Sr3Be7Ag2 (R-3m) shows an ML-estimated Debye temperature Θ_D of around 350 kelvins.
Ge6Lu3Pd10Zr3 shows an ML-estimated volume per atom of around 16.21 Å³.
Hf4N2O13 shows an ML-estimated bulk modulus of around 140 GPa.
B2Sb2Te4WAu2 shows an ML-estimated Debye temperature Θ_D of around 190 kelvins.
Na2CdGe6Sb4Te16 shows an ML-estimated band gap of around 0.89 eV.
Na3NbS3.93O0.07 shows an ML-estimated total thermal conductivity of around 0.9 W m⁻¹ K⁻¹.
BaMnP2O7 shows an ML-estimated bulk modulus of around 57 GPa.
RbZn4In5Ir2S16 shows an ML-estimated high-frequency dielectric constant of around 5.7.